Neural-network predictions for materials that may not exist (not calculations)

formula  symmetry  system  method  result
Fe3Ge3O9(GeO3)  P21/c  -  ML-r²SCAN  magnon bandwidth 53 meV
Y-Mg-Co compound YMg$_2$Co$_2$  I4/mmm  -  ML-r²SCAN  Debye temperature 335 K
Ca-Fe-Pt compound Ca$_3$FePt$_4$  P4/mmm  -  ML-r²SCAN  volume 19.3 Å³/atom
C32H36Br2N4  P-1  -  ML-r²SCAN with spin–orbit coupling  conduction spin splitting 0.0 meV
Ba$_2$AlSi$_3$ (barium aluminum silicide)  Pmm2  -  ML-r²SCAN  wavelength (dip in reflectance) 615 nm
CrRh12Sb3  P4/mmm  -  ML-r²SCAN  resistivity times mean free path along worst axis 28.6 ×10⁻¹⁶ Ω m²
GeMoO$_6$Sr  P4/mmm  at a temperature of 300 K  ML-r²SCAN  lattice thermal diffusivity 1.66 mm²/s
CoAl2Si  Cmcm  -  ML-r²SCAN  colour CIELAB (L*) 77.2
Nb$_2$P$_6$Si$_2$Zr$_3$  Cmcm  -  ML-r²SCAN  hydrostatic bulk modulus 149 GPa
Zr$_4$Co$_7$Ge$_6$ (zirconium cobalt germanide)  I-4m2  -  ML-r²SCAN  volume 14.6 Å³/atom
SrLa2O4  Pnma  at 300 K  ML-r²SCAN  frequency below which heat is carried (50%) 56.5 cm-1
CsKZrSe$_3$ (cesium potassium zirconium selenide)  C2/c  -  ML-r²SCAN with spin–orbit coupling  valence spin splitting coefficient α 0.0000 eV Å
In$_{0.8125}$Ga$_{0.1875}$As$_{0.4375}$P$_{0.5625}$/In$_{0.25}$Al$_{0.75}$As$_{0.75}$Sb$_{0.25}$ heterostructure, strained to InP (001)  -  -  ML-HSE06 with spin–orbit coupling  estimated second layer's gap 1.61 eV
Ba3ScSbPoS3  P-3  -  ML-r²SCAN+rVV10  cohesive energy 4.75 eV/atom
V$_6$CuSe$_2$ (vanadium copper selenide)  P-62m  -  ML-r²SCAN  spin polarisation of current 5 %
MgCoSiSnRu  P3m1  -  ML-r²SCAN  reflectance (450 nm) 41.7 %
Zn-In-Cu-Pd compound Zn$_4$In$_4$CuPd$_3$  P6$_3$/mmc  -  ML-r²SCAN  largest spin moment within a sphere 0.34 μB
Ca-Ag-Mg compound Ca$_2$AgMg$_3$  Fmmm  -  ML-r²SCAN  absorption of a small sphere in water (700 to 1350 nm) 3.07 μm²/μm³
CdFe$_2$Se$_3$SnTe  Cm  -  ML-GW (G0W0 from HSE06)  estimated least direct gap 1.50 eV
LiYS$_2$ (lithium yttrium sulfide)  R-3m  -  ML-r²SCAN+rVV10  hole mass (in the ab plane) 2.24 m_e
Li$_{14}$Fe$_2$O$_9$ (lithium iron oxide)  P-3  -  ML-r²SCAN+U  vibrational free energy (600 K) -10 meV/atom
Rb2NaVO4  P21/m  -  ML-r²SCAN  total infrared intensity 3314 km/mol
NiReO$_4$ (nickel rhenium oxide)  Cmmm  -  ML-HSE06  estimated least direct gap 1.48 eV
V3Mn  Pm-3n  -  ML-r²SCAN  interband ε2 (0.75 eV) 74